Values estimated by a neural network for real and hypothetical materials (not calculations)

Compound	Symmetry	System	Functional	Remark	Result
Hf3Nb2Al3	P63/mcm	(10-10) surface	ML-r2SCAN meta-GGA	-	γ_surf 2.2 J m⁻²
barium uranium oxide (BaUO4)	P4/nbm	-	ML-r2SCAN meta-GGA	-	ion-clamped dielectric constant 4.4
MgSrGe2O6	C2/c	(1 1 0)-oriented surface, from the bulk band edges	ML-HSE06 hybrid DFT	-	ionisation energy 8.2 eV
CsRhF4	P-1	Rh on F's site	ML-HSE06 hybrid DFT	further charges may be stable	(0/+) donor level above the valence band 1.2 eV
hafnium zirconium oxide (HfZr3O8)	I-42m	Ni dopant on a Hf site (Ni_Hf)	ML-r2SCAN with HSE06 band edges	further charges may be stable	(0/+) donor level above the valence band 1.2 eV
1L-HfS2 supported on Ti3C2Cl2	-	-	ML-r2SCAN+rVV10	-	unrelaxed separation energy per unit area 0.2 J m⁻²
P42/mnm RuIn3(001) on P42/mnm SnO2(100), fit 2	-	-	ML-r2SCAN+rVV10	this method failed a lab check	work of separation (WoS) 1.3 J m⁻²
Sr2Si2Cl2O5	Ibca	temperature: 300	ML-r2SCAN meta-GGA	-	average lattice thermal conductivity κL at 300 K without isotope scattering (Boltzmann transport equation, r2SCAN) 1.3 W/m·K
a-Sr67Sb10Se23	-	-	ML-r2SCAN+rVV10	a learned potential made the glass	Young's modulus of elasticity 26 GPa
Sn	I4_1/amd	dilute Sb solute	ML-r2SCAN meta-GGA	-	solution energy E_sol (elemental solute reference) 0.2 eV
tungsten oxide (W3O8)	Pmma	-	ML-r2SCAN meta-GGA	-	predicted bandgap energy 0.0 eV
RhO2 on top of β-Ga2O3 (100)	-	-	ML-r2SCAN with HSE06 band edges	this method failed a lab check	n-type Schottky barrier height 2.0 eV